Properties predicted by machine learning for real and hypothetical materials (not simulated directly)

SSe (space group #166); ML-LDA; shear modulus 11.0 GPa